{"compound": "EuMg2TiSbBr6", "space_group": "Pm", "method": "ML-r2SCAN+rVV10", "spin-orbit-corrected cohesive energy E_coh [eV per atom]": 3.42}
{"compound": "K8Ca3Mg9Sn4P16", "space_group": "P4/mmm", "method": "ML-r2SCAN+rVV10", "spin-orbit-corrected cohesive energy E_coh [eV per atom]": 3.26}